Compound	Space group	System	Functional	Remark	Result
PbSnO3/Ca0.5Pb0.5SnO3 on KTaO3(001)	-	-	an ML model of a dielectric-dependent hybrid+SOC	this method failed a lab check	valence-band edge of PbSnO3 above that of Ca0.5Pb0.5SnO3 -0.19 eV
K5Hf2NF18	C2/c	-	ML-r²SCAN0	without LO-TO splitting	highest Γ-point phonon frequency 947 cm-1
MoO3	Fdd2	O-site vacancy (VO)	ML-DD-RSH-CAM	further charges may be stable	(0/+) level relative to the valence band maximum 4.35 eV
LiZrPdIn (111)	F-43m	-	ML-r²SCAN	-	valence band maximum below the vacuum level 3.35 eV
Mg in Cu at 650 K	-	-	ML-r²SCAN	-	free energy of grain boundary segregation -0.46 eV
Mn5Sn3Mo2F30	P63	-	ML-r²SCAN+U	-	mean linear CTE at 300 K 21.3 ×10⁻⁶ K⁻¹
Fm-3m Au(111) on I-42d CuInTe2(110), fit 2	-	-	ML-r²SCAN+rVV10	this method failed a lab check	ideal work of separation (W_sep) 1.04 J/m2
KP5	Pnma	-	ML-r²SCAN	-	r2SCAN electronic dielectric constant 6.57
SrCa2Sn5As6O28	P-1	-	ML-r²SCAN	without LO-TO splitting	highest Γ-point phonon frequency 929 cm-1
amorphous 57.1GeO2·27.9In2O3·15Ga2O3	-	-	ML-r²SCAN+rVV10	a learned potential made the glass	energy of formation from the elements -1.81 eV/atom
YCrGa4	Pmma	-	ML-r²SCAN	-	ΔEf -0.36 eV/atom
monolayer HfSe2 on TaSe2	-	-	ML-r²SCAN+rVV10	-	ideal work of separation (unrelaxed) 0.26 J/m2